Approximate values from a learned model for materials that may not exist (not first-principles results):

ML-r2SCAN gives the neutral v<sub>Mg</sub> defect in rhombohedral MgB<sub>9</sub>Se in R-3m, no. 166 a total magnetic moment change ΔM upon vacancy formation of 0.014 μ_B.

ML-r2SCAN gives the neutral v<sub>O</sub> defect in tetragonal Ta<sub>3</sub>NbO<sub>20</sub>As<sub>4</sub> in P4, no. 75 a total magnetic moment change ΔM upon vacancy formation of 0.003 μ_B.